Machine-learning estimates, not calculations

Calculations on cubic ErSb(100) on trigonal SrMg2Bi2(0001) with surrogate r2SCAN+rVV10 (remark: this method failed a lab check: work of separation) yield a work of separation of 0.8 J/m². With surrogate r2SCAN+rVV10, we obtain for 4H-CdBr2(0001) [4H polytype] on orthorhombic BaCO3(100) a work of separation of 0.2 J/m². With surrogate r2SCAN+rVV10, we obtain for trigonal HfTe2(0001) on rhombohedral Al2O3(01-12) (remark: this method failed a lab check: work of separation) a work of separation of 0.4 J/m². With surrogate r2SCAN+rVV10, we obtain for hexagonal Al5C3N(0001) on orthorhombic LaInO3(100) a work of separation of 1.4 J/m². With surrogate r2SCAN+rVV10, we obtain for thortveitite-structured Y2Si2O7(111) covered by Co(0001) (remark: this method failed a lab check: a work of adhesion's change between two substrates) a work of separation of 0.9 J/m². Calculations on Cmcm TiSi2(010) on Pm-3m Sc3InN(100) with surrogate r2SCAN+rVV10 yield a work of separation of 2.8 J/m². With surrogate r2SCAN+rVV10, we obtain for 413 MAX phase AlTi4N3(0001) on cubic perovskite SrMnO3(111) (remark: this method failed a lab check: work of separation) a work of separation of 4.7 J/m². Calculations on Pm-3m HoRh(110) on I41/amd Sn(110) with surrogate r2SCAN+rVV10 yield a work of separation of 2.2 J/m².